C18H36N8O8Se2 [P-1] was studied in ML-r2SCAN+rVV10, where its ΔE(VB1–VB2) equals 0.043 eV.

Within ML-DFT-r2SCAN, RbReO4 [I41/amd] is found to have a ΔE(VB1–VB2) of 0.002 eV.

Rb1 Rh5 Se8 [C2/m] was studied in ML-DFT-r2SCAN, where its ΔE(VB1–VB2) equals 0.168 eV.

Within ML-r2SCAN+rVV10, Br1 C14 Cs18 N1 O3 [P-1] is found to have a ΔE(VB1–VB2) of 0.007 eV.

Cu1 F5 Sb1 [Cc] was studied in ML-DFT-r2SCAN, where its ΔE(VB1–VB2) equals 0.220 eV.

Within ML-r2SCAN+rVV10, Ba8Sb5Br [P41] is found to have a ΔE(VB1–VB2) of 0.000 eV.

Within ML-r2SCAN+rVV10, Br1 H4 Mo4 N2 Na1 O3 [C2/c] is found to have a ΔE(VB1–VB2) of 0.042 eV.

SrZr(BO3)2 [R-3c] was studied in ML-DFT-r2SCAN, where its ΔE(VB1–VB2) equals 0.128 eV.

Cl4 Ge14 H22 N4 [R-3m] was studied in ML-r2SCAN+rVV10, where its ΔE(VB1–VB2) equals 0.060 eV.

Within ML-r2SCAN+rVV10, C10H24Cl2CaSb2 [C2/c] is found to have a ΔE(VB1–VB2) of 0.000 eV.

Br2 Mo1 O8 [P21/c] was studied in ML-r2SCAN+rVV10, where its ΔE(VB1–VB2) equals 0.000 eV.

Fr3K2DyTm3AtO12 [C2/m] was studied in ML-DFT-r2SCAN, where its ΔE(VB1–VB2) equals 0.017 eV.